A fitted model's guesses for possibly hypothetical materials

crystal  symmetry  case  functional  remark  (0/-) charge transition level above the VBM [eV]
barium germanate (BaGeO3)  #19  K_Ba  ML-DD-RSH-CAM  further charges may be stable  2.5
Ag2BeThSe4  #121  V_Be  ML-r2SCAN+rVV10 with HSE06 band edges  further charges may be stable  0.1
CaO2  I4/mmm  N on O's site  ML-DD-RSH-CAM  further charges may be stable  4.7
Ga5C3N  #194  C_i  ML-HSE06  further charges may be stable  1.2